These calculated values have been blurred a little, so none is exact

Compound; System; Method; Binding energy (attraction positive) for Hf_Al(+1) + N_O(-1) → Hf_Al–N_O(0) [eV]
rhombohedral perovskite LaAlO3; nearest-neighbor pair of N on the O site and Hf replacing an Al atom; approximate HSE06; 0.82